compound & space group & functional & result \\
\hline
Sr4Zn3Si & R-3m, #166 & ML-r²SCAN & elastic constant (C12) 17 GPa \\
Ge9H6C5N16 & R32, #155 & ML-r²SCAN & estimated gap slope with log volume -0.46 eV \\